| compound | symmetry | case | method | remark | result |
|---|---|---|---|---|---|
| triclinic C20H14HgN16S2 | P-1 | - | ML-r2SCAN+rVV10 | - | hole mass 10.3 m_e |
| monoclinic Sr3ZrSe5 | C2/c | (111) slab | ML-r2SCAN+rVV10 | - | ionization energy 4.69 eV |
| monoclinic Zn3Sb2As4 | P2_1/c | N_As | ML-r2SCAN+rVV10 with HSE06 band edges | further charges may be stable | transition level above valence band (0/-1) 0.82 eV |
| orthorhombic LaCoO3 (lanthanum cobaltite) | Pnma | - | ML-r2SCAN+U | without LO-TO splitting | top optical phonon 654 cm-1 |
| V2AlC(0001) [P6_3/mmc]/MgSe(100) [Fm-3m] stack | - | - | ML-r2SCAN+rVV10 with HSE06 band edges | this method failed a lab check | electron barrier -0.31 eV |
| hexagonal Co3GePo2 | P6_3/mmc | - | ML-r2SCAN | - | shear modulus 20.4 GPa |
| tetragonal RhAs4 | P4/nbm | - | ML-r2SCAN+rVV10 | - | plasma frequency 3.87 eV |
| tetragonal Sr7ZnIr8S8 | I4_1/amd | - | ML-r2SCAN | - | energy of formation -1.23 eV/atom |
| tetragonal Ba2Be3As2O2 | I4/mmm | (211) slab | ML-r2SCAN | - | ionization energy 3.54 eV |
| monolayer SnO on AuIn2(111) | - | - | ML-r2SCAN+rVV10 | - | unrelaxed work of separation 0.44 J/m² |
| Ta(110)/BaWO4(001) | - | - | ML-r2SCAN+rVV10 | this method failed a lab check | work of separation 1.56 J/m² |
| cubic Al4Bi3As | P-43m | - | ML-r2SCAN+rVV10 | - | hole mass 0.33 m_e |
| interface of BaxPb1−xZrO3 (x = 0.5) with BaxSr1−xZrO3 (x = 0.5), coherently strained to (001)-oriented Ba0.5Pb0.5Hf0.75Ge0.25O3 | - | - | an ML model of a dielectric-dependent hybrid + spin-orbit coupling | this method failed a lab check | hole barrier from the first layer into the second 0.96 eV |
| 1L SnSe/Cu(110) | - | - | ML-r2SCAN+rVV10 with HSE06 band edges | this method failed a lab check | electron barrier 0.56 eV |
| tetragonal Nb4ZnNiO12 | P4/mmm | (001) slab, from the bulk band edges | ML-HSE06 | - | ionization energy 7.57 eV |
| amorphous Ti53H47 at 1.743 g/cm³ | - | - | ML-r2SCAN+rVV10 | a learned potential made the glass | Young's modulus 101 GPa |
| Si19.6Zr8.3Sc6.5O65.6 glass | - | - | ML-r2SCAN+rVV10 | a learned potential made the glass | Young's modulus 84 GPa |
| 1L PdSe2/Pt(100) | - | - | ML-r2SCAN+rVV10 | - | unrelaxed work of separation 2.27 J/m² |
| monoclinic SrCd3B5O9F5 | P2_1/c | - | ML-HSE06 | - | electronic permittivity 2.64 |
| LaAgTi2O6 | R32 | (10-14) surface, from the bulk band edges | ML-HSE06 | - | ionization energy 6.64 eV |
| LaSi2/ZnO(10-10) Schottky contact | - | - | ML-r2SCAN with HSE06 band edges | this method failed a lab check | electron barrier -0.36 eV |
| triclinic LiPTeS5 | P-1 | (100) slab, from the bulk band edges | ML-r2SCAN | - | ionization energy 6.01 eV |
| orthorhombic Y3Mg4B6H2Pd9 | Pmmm | - | ML-PBEsol | - | phonon-limited resistivity at 300 K 30.9 μΩ cm |
| interface of CdS0.4375Se0.4375Te0.125 with InxAl1−xAs (x = 0.875), coherently strained to (001)-oriented GaSb | - | - | ML-HSE06 + spin-orbit coupling | this method failed a lab check | electron barrier from the first layer into the second -0.20 eV |
| Pnma TcP3(100) on R-3m MgB9N(10-11) | - | - | ML-r2SCAN+rVV10 | this method failed a lab check | work of separation 2.59 J/m² |
| P63/mmc Nb4AlC3(0001) on F-43m AlSb(110) | - | - | ML-r2SCAN+rVV10 | this method failed a lab check | work of separation 2.53 J/m² |
| triclinic ScTi3S6 | P-1 | - | ML-r2SCAN+rVV10 | - | plasma frequency 1.26 eV |
| cubic ZrCoSb | F-43m | (110) slab, from the bulk band edges | ML-r2SCAN | - | ionization energy 4.35 eV |
| rhombohedral Sc4Cr2SiHg2S7 | R3m | - | ML-r2SCAN | - | bulk modulus 56 GPa |
| Nb2NiPd9 | P4/mmm | (111) surface | ML-RPBE | - | adsorption energy of H by RPBE -0.50 eV |
| Sb(0001)/Li2CO3(001) | - | - | ML-r2SCAN+rVV10 with HSE06 band edges | - | electron barrier 4.08 eV |
| orthorhombic CsInZnTe3 | Iba2 | - | ML-r2SCAN and r2SCAN+rVV10 | - | electronic permittivity 6.43 |